Surrogate-model predictions for real and hypothetical materials.

| Crystal | Symmetry | Theory | Bulk modulus B [GPa] |
|---|---|---|---|
| LuH3 (lutetium trihydride) | P63cm, hexagonal | ML-DFT-r2SCAN | 91 |
| Bi3Ag8Y8As | P4/mbm, tetragonal | ML-r²SCAN+rVV10 | 76 |
| MgH2 | P42/mnm | ML-r²SCAN+rVV10 | 53 |
| SrLa3TlZn2Au3 | F-43m | ML-DFT-r2SCAN | 61 |
| ordered Ca2Zr0.5Ti0.5GeO6 | P3221, trigonal | ML-DFT-r2SCAN | 164 |
| Zn4Zr5 | P63/mcm, hexagonal | ML-DFT-r2SCAN | 105 |
| Sc12Ti5N18 | P-1 | ML-DFT-r2SCAN | 217 |
| Al21V2Ga3Fe2 | Amm2 | ML-DFT-r2SCAN | 104 |
| SnMn3Zr3S8O2 | Pnnm, orthorhombic | ML-DFT-r2SCAN | 68 |
| InSb6 | R-3m, rhombohedral | ML-r²SCAN+rVV10 | 43.5 |
| ordered Ba0.5Ca1.5Gd3Sc2Mg3Ge5H3 | P4mm, tetragonal | ML-DFT-r2SCAN | 62 |
| Zn2MnCoBaAs2O2 | I4mm, tetragonal | ML-DFT-r2SCAN | 79 |